Surrogate-model predictions

Formula; Functional; Remark; Separation work [J/m^2]
tetragonal BaNb₇O₉(001)/sodalite-type Ca₄Al₆O₁₃(100) junction; surrogate r2SCAN+rVV10; this method failed a lab check: work of separation; 1.83
hexagonal Hf₂S(101̄0)/rhombohedral RbTmO₂(0001) junction; surrogate r2SCAN+rVV10; this method failed a lab check: work of separation; 0.35
B2 ErMg(110)/C15 ZrW₂(111) junction; surrogate r2SCAN+rVV10; -; 3.59
orthorhombic TiGe₂(111)/α-CdP₂(010) junction; surrogate r2SCAN+rVV10; this method failed a lab check: work of separation; 0.94
orthorhombic Bi₂GeO₅(110)/orthorhombic Bi₂S₃(100) junction; surrogate r2SCAN+rVV10; -; 0.54
tetragonal Zr₃Si(100)/rhombohedral Zr₃O(101̄1) junction; surrogate r2SCAN+rVV10; -; 3.72
P63/mmc BaAgP(10-10) on P212121 BaGeO3(001); surrogate r2SCAN+rVV10; -; 0.57
cubic Nb₃Pt(110)/bcc Na(110) junction; surrogate r2SCAN+rVV10; -; 1.73
fcc Pt(100)/bcc K(111) junction; surrogate r2SCAN+rVV10; -; 1.96
Fd-3m LaPt2(111) on Fd-3m Si(110); surrogate r2SCAN+rVV10; this method failed a lab check: work of separation; 2.99
cubic VH₂(111)/hexagonal K₃As(0001) junction; surrogate r2SCAN+rVV10; this method failed a lab check: work of separation; 0.56
bcc Cs(110)/trigonal ZrTe₂(0001) junction; surrogate r2SCAN+rVV10; -; 0.85